Estimates for ideal, clean interfaces

{"compound": "orthorhombic VB(010)/orthorhombic Ru2Si(010) stack", "method": "estimated r²SCAN+rVV10", "work of separation [J/m2]": 5.43}
{"compound": "cubic PtSn2(110)/hexagonal Ru(0001) stack", "method": "estimated r²SCAN+rVV10", "work of separation [J/m2]": 3.03}
{"compound": "Ta2C(01−12)–RuAl(110) interface", "method": "estimated r²SCAN+rVV10", "remark": "this method has passed no lab check, and failed one on pairs that react", "work of separation [J/m2]": 3.96}
{"compound": "tetragonal TaRu(101)/cubic Fe3O4(100) stack", "method": "estimated r²SCAN+rVV10", "work of separation [J/m2]": 3.4}
{"compound": "ThO2(110)–Pt3Sn(111) interface", "method": "estimated r²SCAN+rVV10", "remark": "this method failed a lab check: a work of adhesion's change between two substrates", "work of separation [J/m2]": 1.13}
{"compound": "orthorhombic Y3Ge5(001)/orthorhombic BaZnOS(010) stack", "method": "estimated r²SCAN+rVV10", "remark": "this method failed a lab check: work of separation", "work of separation [J/m2]": 0.61}
{"compound": "P63/mmc AuSn(10-10) on Pnma SrZrO3(010)", "method": "estimated r²SCAN+rVV10", "remark": "this method failed a lab check: work of separation", "work of separation [J/m2]": 0.82}
{"compound": "P-6m2 WN(10-10) on I-42d CuInSe2(110)", "method": "estimated r²SCAN+rVV10", "remark": "this method failed a lab check: work of separation", "work of separation [J/m2]": 0.41}
{"compound": "P4/mmm FePd(101) on R-3c NdAlO3(01-12)", "method": "estimated r²SCAN+rVV10", "remark": "this method failed a lab check: work of separation", "work of separation [J/m2]": 1.4}
{"compound": "RuB2(110)–Y(0001) interface", "method": "estimated r²SCAN+rVV10", "remark": "this method has passed no lab check, and failed one on pairs that react", "work of separation [J/m2]": 3.77}
{"compound": "hexagonal Mn5Ge3(10-10)/TaN(10-10) [P-62m] stack", "method": "estimated r²SCAN+rVV10", "work of separation [J/m2]": 3.05}
{"compound": "Fd-3m MgCu2(100) on I4/mmm Pt2Si(101)", "method": "estimated r²SCAN+rVV10", "work of separation [J/m2]": 2.84}
{"compound": "cubic NaI(100)/orthorhombic BiF3(010) stack", "method": "estimated r²SCAN+rVV10", "work of separation [J/m2]": 0.35}
{"compound": "cubic VIr3(111)/cubic SrF2(111) stack", "method": "estimated r²SCAN+rVV10", "remark": "this method failed a lab check: work of separation", "work of separation [J/m2]": 0.66}
{"compound": "cubic LiTl(111)/tetragonal Mo5Ge3(110) stack", "method": "estimated r²SCAN+rVV10", "work of separation [J/m2]": 1.97}
{"compound": "tetragonal Cu2CdGeTe4(001)/tetragonal Cu2CdSiTe4(001) stack", "method": "estimated r²SCAN+rVV10", "work of separation [J/m2]": 0.57}
{"compound": "orthorhombic Ir3Si4(100)/orthorhombic BaSiN2(010) stack", "method": "estimated r²SCAN+rVV10", "remark": "this method failed a lab check: work of separation", "work of separation [J/m2]": 0.65}
{"compound": "P63/mmc Re(10-10) on P4/mcc TaTe4(110)", "method": "estimated r²SCAN+rVV10", "work of separation [J/m2]": 1.98}
{"compound": "cubic VIr3(111)/hexagonal La10Si8O3(10-10) stack", "method": "estimated r²SCAN+rVV10", "work of separation [J/m2]": 3.39}
{"compound": "F-43m GaSb(111)A on Fm-3m GeTe(111)", "method": "estimated r²SCAN+rVV10", "work of separation [J/m2]": 0.75}
{"compound": "cubic HoRh(110)/tetragonal La2Pd2O5(100) stack", "method": "estimated r²SCAN+rVV10", "remark": "this method failed a lab check: work of separation", "work of separation [J/m2]": 2.33}
{"compound": "Pmmn TaNi3(100) on P-31m Ta2N(0001)", "method": "estimated r²SCAN+rVV10", "work of separation [J/m2]": 5.4}
{"compound": "tetragonal Ta2Ni(101)/tetragonal Nb3B2(100) stack", "method": "estimated r²SCAN+rVV10", "work of separation [J/m2]": 4.75}
{"compound": "Pbca PdSe2(001) on P42/ncm AuBr(001)", "method": "estimated r²SCAN+rVV10", "work of separation [J/m2]": 0.31}
{"compound": "orthorhombic NiSb2(010)/cubic NiSi2(110) stack", "method": "estimated r²SCAN+rVV10", "work of separation [J/m2]": 1.48}
{"compound": "orthorhombic PdSe2(001)/hexagonal AgAlO2(10-10) stack", "method": "estimated r²SCAN+rVV10", "work of separation [J/m2]": 0.42}
{"compound": "P63/mmc C(0001) on I4/mmm Pt2Si(101)", "method": "estimated r²SCAN+rVV10", "work of separation [J/m2]": 0.41}
{"compound": "R3m ZrCl2(0001) on P-6m2 InSe(0001)", "method": "estimated r²SCAN+rVV10", "work of separation [J/m2]": 0.22}
{"compound": "hexagonal Co(10-11)/cubic InSb(110) stack", "method": "estimated r²SCAN+rVV10", "remark": "this method failed a lab check: work of separation", "work of separation [J/m2]": 1.96}
{"compound": "P213 PdGa(111) on I41/amd YPO4(100)", "method": "estimated r²SCAN+rVV10", "remark": "this method failed a lab check: work of separation", "work of separation [J/m2]": 0.68}
{"compound": "tetragonal ZrSiO4(110)/rhombohedral SrZrN2(10-14) stack", "method": "estimated r²SCAN+rVV10", "work of separation [J/m2]": 0.98}
{"compound": "cubic VN(100)/cubic CoSi(100) stack", "method": "estimated r²SCAN+rVV10", "work of separation [J/m2]": 1.86}